Estimates, from a fitted model

Update: Tb5Nd ML-estimated transverse velocity is 1308 m/s.